Estimates, from a fitted model

# ML-estimated formation enthalpy [eV atom⁻¹]; ML-estimated Debye temperature [K]
SbBr5: -0.47, 107
zirconium titanium sulfide Zr$_{0.83}$Ti$_{0.17}$S$_3$: -1.5, 302
gadolinium samarium scandium oxide Gd$_{0.59}$Sm$_{0.41}$ScO$_3$ [No. 62]: -3.9, 512
VCo2Pd: -0.12, 456
YbNO$_3$: -1.8, 304
Be13As: -0.07, 984
NdLiH$_2$Br$_6$: -1.5, 161
ytterbium tin sulfide Yb$_2$Sn$_2$S$_7$: -1.3, 260